Calculated results with some random noise added

1. germanium, single O interstitial and O at an interstitial site side by side: approximate HSE06 binding energy at E_F = the conduction band's bottom -0.07 eV
2. wurtzite AlN, Y on Al's site next to a vacancy of Al: approximate HSE06 (remark: Y_Al–v_Al(+1) can rearrange into a lower defect; Y_Al–v_Al can rearrange into a lower defect; the host may rearrange around Y_Al–v_Al(+1); v_Al can rearrange into a lower defect) association energy for Y_Al(0) + v_Al(+1) → Y_Al–v_Al(+1) 0.05 eV
3. beta-Ga2O3 (C2/m), Li_Ga-S_O pair: approximate HSE06 (remark: Li_Ga–S_O(+4) has rearranged away from the named sites; S_O(+4) may not be converged; the host may rearrange around S_O(+4)) binding energy (positive if they attract) (Li_Ga(0) + S_O(+4) → Li_Ga–S_O(+4)) 5.92 eV
4. wurtzite GaN, nearest-neighbour pair of F at an interstitial site and the Ge_Ga substitutional defect: approximate HSE06 (remark: F_i can rearrange into a lower defect) reaction energy gain for Ge_Ga(+1) + F_i(-1) → Ge_Ga–F_i(0) 0.95 eV
5. 4H-SiC (P63mc), As_Si-Sc_Si complex: approximate HSE06 energy gain upon As_Si(+1) + Sc_Si(0) → As_Si–Sc_Si(+1) 0.38 eV
6. diamond, Mg substituting for C next to Sn replacing a C atom: approximate HSE06 neutral binding energy 5.21 eV
7. monoclinic HfO2 (P21/c), Nb_Hf-F_i pair: approximate HSE06 (remark: Nb_Hf–F_i can rearrange into a lower defect; F_i can rearrange into a lower defect) equilibrium binding energy at the conduction band's bottom 0.23 eV
8. HfZrO4 (Pc), La_Hf-Sc_Hf complex, an ordered alloy: approximate HSE06 (remark: the host may rearrange around La_Hf–Sc_Hf(0)) stabilization energy of the pair in La_Hf(0) + Sc_Hf(0) → La_Hf–Sc_Hf(0) 0.92 eV
9. θ-Al2O3, complex of fluorine replacing an oxygen atom and gallium substituting for aluminum: approximate HSE06 binding energy associated with F_O(-1) + Ga_Al(0) → F_O–Ga_Al(-1) 1.8 eV
10. diamond cubic Si (Fd-3m), As on Si's site next to As on Si's site: approximate HSE06 binding energy (positive if they attract) (As_Si(+1) + As_Si(+1) → As_Si–As_Si(+2)) -0.85 eV
11. cubic BN, C atom occupying a B site beside substitutional C on the B sublattice: approximate HSE06 (remark: some electrons of C_B–C_B(-4) may be the host's own; C_B–C_B(-4) may not be converged) binding energy when E_F lies at the conduction band's bottom 1.38 eV
12. monoclinic ZrO2 (P21/c), one Cl atom in place of a host O atom with substitutional Sr on the Zr site as its nearest neighbour: approximate HSE06 (remark: Cl_O–Sr_Zr(+1) has rearranged away from the named sites; the host may rearrange around Cl_O–Sr_Zr(+1); the host may rearrange around Sr_Zr(0)) fixed-charge binding energy for Cl_O(+1) + Sr_Zr(0) → Cl_O–Sr_Zr(+1) 1.21 eV